Surrogate-model predictions

formula; space group; system; functional; remark; result
sapphire (Al2O3); -; N on O's site next to interstitial Li; ML-estimated HSE06; shallow levels aren't counted; thermodynamic charge transition level (+1/0) from the valence band 2.31 eV
bixbyite Y2O3; -; complex of substitutional S on the O sublattice and Si substituting for Y; ML-estimated HSE06; shallow levels aren't counted; +1/-1 level relative to the VBM 4.72 eV
monoclinic ZrO2; P21/c; substitutional N on the O site adjacent to the Be_Zr substitutional defect; estimated HSE06; shallow levels aren't counted; ε(+2/+1) above the valence band maximum 2.17 eV
Hf0.5Zr0.5O2 in hafnia's polar orthorhombic form, with Hf and Zr in alternate (001) planes; -; single Ti atom replacing Zr with substitutional S on the O site as its nearest neighbour; estimated HSE06; shallow levels aren't counted; transition level above valence band (+2/0) 2.2 eV
zircon, ZrSiO4; -; Fe_Zr-V_Zr pair; ML-HSE06; shallow levels aren't counted; (+1/0) level measured from the valence band maximum 0.92 eV
α-quartz SiO2; -; vacant Si site immediately neighbouring the Nb_Si substitutional defect; ML-estimated HSE06; shallow levels aren't counted; transition level above valence band (-1/-2) 5.33 eV
monoclinic HfO2; -; complex of nitrogen at an oxygen site and a cobalt interstitial; ML-estimated HSE06; shallow levels aren't counted; energy of the 0/-1 transition above the valence band top 4.47 eV
bixbyite In2O3; Ia-3; nearest-neighbour pair of the As-on-O substitution and interstitial Mn; ML-predicted HSE06; shallow levels aren't counted; +1/0 thermodynamic level (from VBM) 2.35 eV
rhombohedral LaAlO3; R-3c; Hf on Al's site next to Mo on La's site; ML-HSE06; shallow levels aren't counted; +1/0 ionization level above the VBM 4.41 eV
wurtzite BeO; P63mc; cadmium replacing a beryllium atom paired with germanium replacing a beryllium atom; ML-predicted HSE06; shallow levels aren't counted; transition level above valence band (+2/0) 4.97 eV
β-Si3N4; -; O substituting for N next to a Te_N substitution; ML-predicted HSE06; shallow levels aren't counted; E(0/-2) − E_VBM 4.53 eV
4H-SiC; -; C_i interstitial beside silver replacing a carbon atom; estimated HSE06; shallow levels aren't counted; transition level above valence band (+1/0) 1.45 eV
3C-GaP; -; Si substituting for Ga beside substitutional F on the P sublattice; estimated HSE06; shallow levels aren't counted; ε(+3/+2) above the valence band maximum 0.48 eV
diamond (C); -; nearest-neighbour configuration of interstitial Li and S occupying one C site; surrogate HSE06; shallow levels aren't counted; transition level above valence band (+2/+1) 1.62 eV
β-Ga2O3; -; P_Ga-Ga_i pair; surrogate HSE06; shallow levels aren't counted; location of ε(+3/+1) above the valence band edge 3.44 eV
diamond cubic Si; Fd-3m; N at an interstitial site adjacent to Cu occupying one Si site; ML-estimated HSE06; shallow levels aren't counted; thermodynamic +1/0 level above the valence band 0.1 eV
rock-salt MgO; -; N on the O sublattice paired with Nb occupying one Mg site at nearest-neighbour distance; ML-predicted HSE06; shallow levels aren't counted; ε(0/-1) − E_V 6.02 eV
zinc-blende ZnTe; -; first-neighbour pair formed by K at a site normally held by Zn and one C atom in an interstitial position; ML-predicted HSE06; shallow levels aren't counted; ε(0/-1) − E_V 0.71 eV
zinc-blende ZnS; -; K_i defect paired with a vacancy on the S sublattice at nearest-neighbour distance; surrogate HSE06; shallow levels aren't counted; ε(+3/+1) − E_V 0.98 eV
wurtzite AlN; -; S_N-C_i complex; surrogate HSE06; shallow levels aren't counted; (+5/+3) level measured from the valence band maximum 0.23 eV
A-type La2O3; -; In at a La site paired with Li replacing a La atom; ML-HSE06; shallow levels aren't counted; transition level above valence band (-2/-4) 4.85 eV
InGaZnO4; P2/m; Ca on Ga's site next to I on O's site, an ordered alloy; ML-estimated HSE06; shallow levels aren't counted; thermodynamic charge transition level (+4/+2) from the valence band 0.36 eV
BN; F-43m; nearest-neighbour pair of Fe occupying one B site and one Y atom in place of a host B atom; ML-estimated HSE06; shallow levels aren't counted; location of ε(0/-1) above the valence band edge 3.9 eV
zinc-blende CdTe; F-43m; boron substituting for cadmium paired with a V_Te vacancy; surrogate HSE06; shallow levels aren't counted; energy of the +3/+1 transition above the valence band top 0.83 eV
wurtzite GaN; -; substitutional C on the N sublattice next to La replacing a Ga atom; ML-estimated HSE06; shallow levels aren't counted; energy of the +3/+1 transition above the valence band top 0.34 eV
wurtzite ZnO; -; complex of the O vacancy and a F_i interstitial; ML-predicted HSE06; shallow levels aren't counted; ε(+1/-1) referenced to the valence band edge 2.29 eV
alpha-SnO; P4/nmm; complex of the V_O defect and substitutional As on the Sn site at nearest-neighbour separation; ML-estimated HSE06; shallow levels aren't counted; transition level above valence band (+1/-1) 0.54 eV
CuAu-I ordered InGaAs2; -; Mg_Ga-Zn_In complex, an ordered alloy; ML-estimated HSE06; shallow levels aren't counted; transition level for 0/-1 relative to the VBM 0.04 eV
Cu2O; Pn-3m; Ti_Cu-Fe_i complex; ML-estimated HSE06; shallow levels aren't counted; +1/0 charge-state transition energy above the VBM 1.48 eV
cubic Sc2O3; Ia-3; Ca at a site normally held by Sc in the first coordination shell of an interstitial Li atom; ML-predicted HSE06; shallow levels aren't counted; +1/0 ionization level above the VBM 0.41 eV
bulk 2H-MoS2; -; single C atom replacing S with the F_i defect as its nearest neighbour; ML-HSE06; shallow levels aren't counted; -1/-2 charge-state transition energy above the VBM 1.31 eV
zircon-type HfSiO4; -; nearest-neighbour configuration of a single Zn atom replacing Hf and the P-on-Si substitution; ML-estimated HSE06; shallow levels aren't counted; ε(0/-1) referenced to the valence band edge 0.92 eV